A machine-learned model estimated all of the following values to approximate the stated functional; they are not calculations or measurements. Some random noise has been added.

The surrogate HSE06 functional places the total binding energy (energy released on assembling the neutral cluster from isolated neutral defects) for a cluster of three Ge and one N substituted next to a vacancy in Si at 3.80 eV.
Method: surrogate HSE06; property: pairing energy (isolated neutral defects minus neutral pair, positive if bound); structure: the Li interstitial immediately neighbouring the P-on-Ge substitution in SiGe, ordered as zinc blende (the real alloy is random); value: about 0.2 eV.
Within surrogate HSE06, the neutral-pair binding energy (positive when the pair is more stable than its separate neutral parts) for the Mn interstitial with one Si atom in place of a host Se atom as its nearest neighbour in ZnSe (F-43m) comes to 3.62 eV.
Within surrogate HSE06, the neutral binding energy (referenced to the two isolated neutral defects, positive if pairing is favoured) for germanium containing Ta on the Ge sublattice and Sn occupying one Ge site as nearest neighbours comes to about 0.6 eV.
If you need the bulk-to-interface segregation energy for substitutional P on the Si site placed at the Pt (fcc)-on-Si(001) interface (remark: an idealized interface), surrogate r2SCAN gives -1.35 eV.
Question: For the Re_Si substitutional defect and H occupying one Ge site side by side in SiGe, ordered as zinc blende (the real alloy is random), what is the binding energy (cost of moving the two defects far apart, all species neutral) in surrogate HSE06? Answer: 2.9 eV.
What does surrogate HSE06 give for the pair binding energy (energy of the isolated neutral defects minus that of the neutral pair) of BN (F-43m) with the Ga-on-B substitution sitting right next to Be at a site normally held by B? about 1.0 eV.
Based on surrogate HSE06, the neutral-pair binding energy (positive when the pair is more stable than its separate neutral parts) for F at a site normally held by Ge and a single Cl atom replacing Ge on neighbouring sites in Ge is estimated at 2.16 eV.
For an empty Te lattice site immediately neighbouring Sr substituting for Te in monolayer MoTe2, the binding energy (separated minus paired, all defects neutral) at the surrogate HSE06 level of theory is about 0.5 eV.
Entry for one Pd atom in place of a host Ge atom next to Ni at an interstitial site in Ge: surrogate HSE06 binding energy (separated minus paired, all defects neutral) = about 1.3 eV.
The surrogate HSE06 functional places the defect-defect binding energy for N at a site normally held by O adjacent to B at an interstitial site in GeO2 (P42/mnm) (remark: all defects neutral) at 3.8 eV.
The value we adopt for the surrogate r2SCAN segregation energy per atom (most stable interface position minus a position inside the semiconductor) of an interface between Mo and Si(001) containing a single Mo interstitial (remark: an idealized interface) is about -2.3 eV.
Note that the surrogate HSE06 neutral-pair binding energy for the nearest-neighbour configuration of Zn at an interstitial site and Sb substituting for Sn in SnO2 (P42/mnm) is -0.46 eV.
Entry for an interface holding N at 10.9 atoms per nm² between Fe(110) and MgSiN2(100) (β-NaFeO2 structure) (remark: this method failed its lab check): surrogate r2SCAN+rVV10 interfacial work of separation (both surfaces relaxed, impurity retained by the one that binds it more strongly) = 1.9 J/m2.
In surrogate HSE06, the binding energy associated with SiGe, ordered as zinc blende (the real alloy is random) with substitutional Cu on the Si site sitting right next to the W interstitial (remark: all defects neutral) is 1.82 eV.
We report the surrogate HSE06 defect binding energy (pair and separate parts all uncharged, positive means bound) for the Te_S substitutional defect adjacent to one Na atom in an interstitial position in bulk 2H-MoS2 as 0.2 eV.
